CoNiSi [P-62m] was studied in ML-r2SCAN, where its fraction of daylight transmitted by a 10-nm-thick film equals 24.4 %.